Surrogate-model predictions

Q: What does ML-HSE06 hybrid DFT give for the N_O–H_i center in rutile tin dioxide in P42/mnm (remark: shallow levels aren't counted)?
A: The (+1/0) donor level above the valence band is 1.03 eV.